## monoclinic B2InNa3O6 (space group P21/c, No. 14)
ML-DFT-r2SCAN results
elastic shear modulus: 36 GPa

## monoclinic In5LiRh6 (space group C2/m, No. 12)
ML-DFT-r2SCAN results
electron-phonon resistivity at 300 K: 6 uOhm cm